Estimates for ideal, clean interfaces

Fdd2 Ba3P4(100) on P4mm PbTiO3(100)
functional: surrogate r²SCAN+rVV10
work of interfacial separation: 0.89 J m⁻²

cubic YPt3(100) grown on hexagonal LaCu2(10-11)
functional: surrogate r²SCAN+rVV10
work of interfacial separation: 3.72 J m⁻²

tetragonal Na2HgO2(001) grown on orthorhombic PbBr2(001)
functional: surrogate r²SCAN+rVV10
work of interfacial separation: 0.26 J m⁻²

Y-terminated YB2(0001) with a Sb(0001) overlayer
functional: surrogate r²SCAN+rVV10
remark: this method has passed no lab check, and failed one on pairs that react
work of separation (WoS): 1.47 J m⁻²